Machine-learning estimates, not calculations

monoclinic hafnium dioxide, Hf-site Cu neighboring Hf-site Li (CuHf–LiHf)
functional: surrogate HSE06 hybrid DFT
remark: shallow levels aren't counted
(-/2-) CTL above the VBM: 1.26 eV